Estimates from a network trained on simulations for real and hypothetical materials

[ML-r²SCAN with HSE06 band edges] interface between yttrium dihydride and aluminum nitride (10-10) (remark: this method failed a lab check): barrier height Φ_Bn = 2.20 eV